Surrogate-model predictions for real and hypothetical materials.

compound; theory; remark; W_sep [J m-2]
C2/c Pd5B2(100) on Pnma TaVO5(100); ML-r2SCAN+rVV10; this method failed a lab check; 0.90
tetragonal Sr₄As₂O(001)/Td-WTe₂(001); ML-r2SCAN+rVV10; this method failed a lab check; 0.50
tetragonal SnO₂(100)/hexagonal Ta₂GaC(0001), lattice match 2; ML-r2SCAN+rVV10; this method failed a lab check; 4.69
body-centered tetragonal In(101)/tetragonal WSi₂(001), lattice match 4; ML-r2SCAN+rVV10; this method failed a lab check; 1.84
rhombohedral CsICl₂(011̄2)/cubic Gd₂O₃(110); ML-r2SCAN+rVV10; this method failed a lab check; 0.44
Pm-3m Pd3Sn(100) on I-42d CuGaS2(110); ML-r2SCAN+rVV10; this method failed a lab check; 1.81
monoclinic Sb₂AsS₂(201̄)/monoclinic Y₂SiO₅(201̄); ML-r2SCAN+rVV10; this method failed a lab check; 0.60
body-centered tetragonal In(001)/rock-salt KF(100); ML-r2SCAN+rVV10; this method failed a lab check; 0.24
tetragonal Fe₂B(211)/pyrite-type PdAs₂(100); ML-r2SCAN+rVV10; this method failed a lab check; 2.41
monoclinic Bi₂Se₃O₁₀(110)/InSe(0001) (P6̄m2); ML-r2SCAN+rVV10; this method failed a lab check; 0.18
hexagonal Mg(0001)/xenotime TbPO₄(100); ML-r2SCAN+rVV10; this method failed a lab check; 0.65
R-3m NaRhO2(0001) on Pbcn Mo2C(010), fit 4; ML-r2SCAN+rVV10; this method failed a lab check; 1.30
Fm-3m Li2S(111) on Fd-3m Si(110), fit 3; ML-r2SCAN+rVV10; this method failed a lab check; 0.32
monoclinic LuNbO₄(110)/tetragonal Zr₂Ni(110); ML-r2SCAN+rVV10; this method failed a lab check; 2.64
P21/c ZrO2(110) on P2/c LuTaO4(010); ML-r2SCAN+rVV10; this method failed a lab check; 1.32
orthorhombic Nb₃B₄(001)/orthorhombic Sr₃P₄(010); ML-r2SCAN+rVV10; this method failed a lab check; 2.22
zircon-type CaCrO₄(110)/hexagonal ZnO(101̄0); ML-r2SCAN+rVV10; this method failed a lab check; 0.79
cubic SrO(100)/cubic GaP(100); ML-r2SCAN+rVV10; this method failed a lab check; 1.03
tetragonal NbP(103)/L12 VIr₃(111); ML-r2SCAN+rVV10; this method failed a lab check; 4.01
monoclinic HfS₃(001)/tetragonal AlGaAs₂(112) [zincblende (110)]; ML-r2SCAN+rVV10; this method failed a lab check; 0.27
tetragonal InGaAs₂(112) [zincblende (110)]/fcc Cu(111), lattice match 2; ML-r2SCAN+rVV10; this method failed a lab check; 1.78
Fm-3m TiC(100) on F-43m SiC(100); ML-r2SCAN+rVV10; this method failed a lab check; 3.55
tetragonal Bi₂O₂Se(101)/cubic SrO(100); ML-r2SCAN+rVV10; this method failed a lab check; 0.65
fcc Pb(110)/orthorhombic MgSiN₂(100); ML-r2SCAN+rVV10; this method failed a lab check; 0.96